Surrogate-model predictions

Task: estimate the surrogate HSE06 result for I on O's site next to Ta on Y's site in cubic Y2O3 in Ia-3.
Answer: energy gain upon I_O(-1) + Ta_Y(+1) → I_O–Ta_Y(0) 1.39 eV

Q: What does ML-predicted HSE06 give for the 1NN complex of the Te monovacancy with one Co atom in an interstitial position in ZnTe in F-43m?
A: The binding energy with pair and constituents neutral is 0.8 eV.

Q: What does ML-predicted HSE06 give for interstitial Mo atoms with charge +1 in rutile GeO2?
A: The migration barrier is 1.17 eV.

Q: What does estimated HSE06 give for the first-neighbour pair formed by Lu substituting for La and As substituting for La in hexagonal La2O3 (remark: shallow levels aren't counted)?
A: The 0/-2 charge-state transition energy above the VBM is 3.8 eV.